Estimates, from a fitted model

ML-estimated in-plane lattice constant [Å]
tetragonal BaGd0.89Y0.11Mn2O5 (P4/nmm, no. 129): 4.905
tetragonal B2FeMo5 (I4/mcm, no. 140): 6.70
Al2Ga3O12Yb3 (Ia-3d): 12.35
rhombohedral MgSnF6 (R-3, no. 148): 5.296
cubic Fe2CeZn (F-43m, no. 216): 6.43
hexagonal Ta2GeV3 (P6_3/mmc, no. 194): 4.450
cubic Ca0.89Fe0.11O (Fm-3m, no. 225): 7.26
hexagonal Tb3Mn3Ni2Sn (P-62m, no. 189): 7.09
hexagonal Ce3Ru11B4 (P6/mmm, no. 191): 5.844
tetragonal SrSnF6 (P4_2/mmc, no. 131): 8.05
hexagonal CoCrPt (P6_3/mmc, no. 194): 3.355
BrGeN (R3m): 5.653
tetragonal DyCo2B2C (I4/mmm, no. 139): 3.596
cubic Ce4NdIn (F-43m, no. 216): 8.86
tetragonal In3Sn0.9Ge0.1 (I4/mmm, no. 139): 6.41
tetragonal Y0.9Er0.1NiGa3Ge (I4/mmm, no. 139): 4.978
tetragonal LaY2ISe4 (P4/mmm, no. 123): 5.847
NASICON-type SrZr4(PO4)6: 9.48
rhombohedral KInO2 (R-3m, no. 166): 3.355
cubic Nb3.78Al0.22 (Pm-3n, no. 223): 5.014
cubic Pr2Ti2O7 (Fd-3m, no. 227): 9.72
hexagonal LaCeGa3Rh (P6_3/mmc, no. 194): 5.958
Ce3CoBr3 (I4132): 11.96
cubic Nd3Bi5O12 (I-43m, no. 217): 11.04